At the ML-r2SCAN+rVV10 with HSE06 band edges level, GeSe(100) on a BaO<sub>2</sub>(001) substrate shows a conduction band offset E<sub>c</sub>(film) − E<sub>c</sub>(substrate) of -1.60 eV.
According to ML-r2SCAN+rVV10 with HSE06 band edges, KBr(100) on an AlInP<sub>2</sub>(100) [zincblende (110)] substrate has a conduction band offset E<sub>c</sub>(film) − E<sub>c</sub>(substrate) of 1.10 eV.
According to ML-r2SCAN+rVV10 with HSE06 band edges, Ba<sub>2</sub>CaWO<sub>6</sub>(110) on an AlSb(100) substrate has a conduction band offset E<sub>c</sub>(film) − E<sub>c</sub>(substrate) of -0.60 eV.
At the ML-r2SCAN+rVV10 with HSE06 band edges level, K<sub>3</sub>P(0001) on a Rb<sub>2</sub>PtS<sub>2</sub>(011) substrate, lattice match 2 shows a conduction band offset E<sub>c</sub>(film) − E<sub>c</sub>(substrate) of -0.42 eV.
At the ML-r2SCAN+rVV10 with HSE06 band edges level, Bi<sub>2</sub>Se<sub>3</sub>(0001) on a Bi<sub>2</sub>O<sub>2</sub>Se(103) substrate shows a conduction band offset E<sub>c</sub>(film) − E<sub>c</sub>(substrate) of -1.05 eV.
At the ML-r2SCAN+rVV10 with HSE06 band edges level, Cu<sub>2</sub>HgSiS<sub>4</sub>(110) on a 4H SiC(0001)B substrate, lattice match 3 shows a conduction band offset E<sub>c</sub>(film) − E<sub>c</sub>(substrate) of -1.11 eV.
According to ML-r2SCAN+rVV10 with HSE06 band edges, I-42m Cu2CdSiTe4(110) on Ia-3 Y2O3(110) has a conduction band offset E<sub>c</sub>(film) − E<sub>c</sub>(substrate) of -2.15 eV.
According to ML-r2SCAN+rVV10 with HSE06 band edges, AlGaAs<sub>2</sub>(100) [zincblende (110)] on a Rb<sub>2</sub>P<sub>3</sub>(001) substrate has a conduction band offset E<sub>c</sub>(film) − E<sub>c</sub>(substrate) of -0.80 eV.
At the ML-r2SCAN+rVV10 with HSE06 band edges level, Cu<sub>2</sub>HgSiTe<sub>4</sub>(001) on a cubic GeTe(100) substrate, lattice match 3 shows a conduction band offset E<sub>c</sub>(film) − E<sub>c</sub>(substrate) of 0.06 eV.
According to ML-r2SCAN+rVV10 with HSE06 band edges, BaZnOS(110) on an YVO<sub>4</sub>(100) substrate has a conduction band offset E<sub>c</sub>(film) − E<sub>c</sub>(substrate) of 1.79 eV.
At the ML-r2SCAN+rVV10 with HSE06 band edges level, BeO(11-20) on a Si(110) substrate shows a conduction band offset E<sub>c</sub>(film) − E<sub>c</sub>(substrate) of 4.21 eV.
At the ML-r2SCAN+rVV10 with HSE06 band edges level, SrO(100) on a RbF(100) substrate shows a conduction band offset E<sub>c</sub>(film) − E<sub>c</sub>(substrate) of 0.46 eV.
According to ML-r2SCAN+rVV10 with HSE06 band edges, CaGa<sub>2</sub>As<sub>2</sub>(10-14) on a KMgF<sub>3</sub>(100) substrate has a conduction band offset E<sub>c</sub>(film) − E<sub>c</sub>(substrate) of -2.17 eV.
At the ML-r2SCAN+rVV10 with HSE06 band edges level, Bi<sub>2</sub>O<sub>2</sub>S(021) on a RuAs<sub>2</sub>(001) substrate shows a conduction band offset E<sub>c</sub>(film) − E<sub>c</sub>(substrate) of -0.86 eV.
According to ML-r2SCAN+rVV10 with HSE06 band edges, SrCaGe(100) on a BaMg<sub>2</sub>Bi<sub>2</sub>(0001) substrate has a conduction band offset E<sub>c</sub>(film) − E<sub>c</sub>(substrate) of 0.17 eV.
According to ML-r2SCAN+rVV10 with HSE06 band edges, Ag<sub>3</sub>PO<sub>4</sub>(110) on an InP(100) substrate has a conduction band offset E<sub>c</sub>(film) − E<sub>c</sub>(substrate) of -0.34 eV.
At the ML-r2SCAN+rVV10 with HSE06 band edges level, P-3m1 MgBr2(0001) on I-42d CuInS2(103) shows a conduction band offset E<sub>c</sub>(film) − E<sub>c</sub>(substrate) of 2.28 eV.
According to ML-r2SCAN+rVV10 with HSE06 band edges, Ba<sub>2</sub>ZnSb<sub>2</sub>(010) on a Cu<sub>2</sub>O(110) substrate, lattice match 2 has a conduction band offset E<sub>c</sub>(film) − E<sub>c</sub>(substrate) of -0.23 eV.
According to ML-r2SCAN+rVV10 with HSE06 band edges, SnS<sub>2</sub>(0001) on a BAsO<sub>4</sub>(100) substrate has a conduction band offset E<sub>c</sub>(film) − E<sub>c</sub>(substrate) of -0.25 eV.
At the ML-r2SCAN+rVV10 with HSE06 band edges level, BeAl<sub>2</sub>O<sub>4</sub>(100) on a WSe<sub>2</sub>(0001) substrate shows a conduction band offset E<sub>c</sub>(film) − E<sub>c</sub>(substrate) of 5.30 eV.
According to ML-r2SCAN+rVV10 with HSE06 band edges, Sb<sub>2</sub>Te<sub>2</sub>Se(0001) on a CuAlTe<sub>2</sub>(001) substrate has a conduction band offset E<sub>c</sub>(film) − E<sub>c</sub>(substrate) of -0.97 eV.
According to ML-r2SCAN+rVV10 with HSE06 band edges, SrF<sub>2</sub>(111) on a Sc<sub>2</sub>Te<sub>3</sub>(001) substrate has a conduction band offset E<sub>c</sub>(film) − E<sub>c</sub>(substrate) of 2.71 eV.
According to ML-r2SCAN+rVV10 with HSE06 band edges, MgCN<sub>2</sub>(01-12) on a MgAl<sub>2</sub>O<sub>4</sub>(110) substrate has a conduction band offset E<sub>c</sub>(film) − E<sub>c</sub>(substrate) of -0.85 eV.
At the ML-r2SCAN+rVV10 with HSE06 band edges level, rhombohedral InSe(0001) on a Ba<sub>3</sub>P<sub>2</sub>O<sub>8</sub>(0001) substrate shows a conduction band offset E<sub>c</sub>(film) − E<sub>c</sub>(substrate) of -5.57 eV.
At the ML-r2SCAN+rVV10 with HSE06 band edges level, monoclinic HfO<sub>2</sub>(11-1) on a MgH<sub>2</sub>(100) substrate, lattice match 2 shows a conduction band offset E<sub>c</sub>(film) − E<sub>c</sub>(substrate) of -0.07 eV.
According to ML-r2SCAN+rVV10 with HSE06 band edges, MgAl<sub>2</sub>O<sub>4</sub>(110) on a BeO(10-10) substrate has a conduction band offset E<sub>c</sub>(film) − E<sub>c</sub>(substrate) of -2.24 eV.
According to ML-r2SCAN+rVV10 with HSE06 band edges, Ba<sub>3</sub>Nb<sub>2</sub>O<sub>8</sub>(0001) on a CuAlSe<sub>2</sub>(101) substrate has a conduction band offset E<sub>c</sub>(film) − E<sub>c</sub>(substrate) of 2.63 eV.
According to ML-r2SCAN+rVV10 with HSE06 band edges, Bi<sub>2</sub>MgO<sub>6</sub>(110) on a La<sub>2</sub>Si<sub>2</sub>O<sub>7</sub>(011) substrate has a conduction band offset E<sub>c</sub>(film) − E<sub>c</sub>(substrate) of -5.64 eV.
At the ML-r2SCAN+rVV10 with HSE06 band edges level, Mg<sub>2</sub>Ge(110) on a CuGaS<sub>2</sub>(101) substrate shows a conduction band offset E<sub>c</sub>(film) − E<sub>c</sub>(substrate) of -0.70 eV.
At the ML-r2SCAN+rVV10 with HSE06 band edges level, SrHfO<sub>3</sub>(101) on a Sb<sub>2</sub>Se<sub>3</sub>(100) substrate, lattice match 2 shows a conduction band offset E<sub>c</sub>(film) − E<sub>c</sub>(substrate) of 2.59 eV.
At the ML-r2SCAN+rVV10 with HSE06 band edges level, RbHoS<sub>2</sub>(10-11) on a HgCdO<sub>2</sub>(100) substrate (remark: 4f levels left out) shows a conduction band offset E<sub>c</sub>(film) − E<sub>c</sub>(substrate) of 1.84 eV.
At the ML-r2SCAN+rVV10 with HSE06 band edges level, trigonal SiO<sub>2</sub>(01-11) on a trigonal SiO<sub>2</sub>(01-11) substrate, lattice match 2 shows a conduction band offset E<sub>c</sub>(film) − E<sub>c</sub>(substrate) of 0.00 eV.